Crystal; Symmetry; System; Functional; Remark; Result
orthorhombic CaN4; Pnma; -; ML-DFT (PBEsol); -; bulk modulus 55 GPa
Ag3In on 6H-SiC(0001); -; -; ML-r2SCAN with HSE06 band edges; this method failed a lab check; electron barrier 1.20 eV
amorphous 63.9Al2O3·23SiO2·13.1TiO2; -; -; ML-r2SCAN meta-GGA; a learned potential made the glass; predicted gap with tail states 3.21 eV
a-Hf0.68La0.24Ti0.08O1.511N0.246; -; -; ML-r2SCAN+rVV10; a learned potential made the glass; formation energy -3.43 eV/atom
cubic BeSe; F-43m; (110) slab; ML-r2SCAN meta-GGA; -; adsorption energy of F by r2SCAN 0.31 eV
amorphous Al54Si20Ta17Ti9 oxide; -; -; ML-r2SCAN meta-GGA; a learned potential made the glass; predicted gap with tail states 3.33 eV
trigonal F6GaKTl; P3m1; point defect Sn_Tl, in the growth that favours it most; ML-r2SCAN with HSE06 band edges; further charges may be stable; formation energy with Fermi level in mid gap 0.26 eV
monoclinic AlAmTe; P21/c; -; ML-r2SCAN meta-GGA; -; formation energy -0.90 eV per atom
hexagonal Zr; P63/mmc; tellurium dissolved at low concentration; ML-r2SCAN meta-GGA; -; heat of solution from its element -1.09 eV
CrBe2B2; I4/mmm; -; ML-r2SCAN meta-GGA; -; formation energy -0.08 eV per atom
amorphous SiO2/HfO2 with an oxide layer of 50% Eu and 50% Mg, at 10.9×10¹⁴ cations/cm²; -; -; ML-r2SCAN meta-GGA; "a learned potential made the glass; this method failed a lab check; the HfO2 is largely crystalline"; threshold shift -0.396 V
amorphous 26.5La2O3·52.9SiO2·20.6Al2O3; -; -; ML-r2SCAN meta-GGA; a learned potential made the glass; predicted gap with tail states 4.41 eV
Co2Ta3O6; P63/mmc; -; ML-r2SCAN meta-GGA; -; shear modulus 81 GPa
monoclinic CoY2Zn3; Cm; -; ML-r2SCAN meta-GGA; -; shear modulus 30.8 GPa
trigonal In2Mg3Se6; P-3m1; at 300 K; ML-r2SCAN meta-GGA; -; isotopically pure lattice thermal conductivity 2.77 W/(m K)
monoclinic KLiPtSe5; C2/c; -; ML-r2SCAN meta-GGA; -; hole mass 1.01 m_e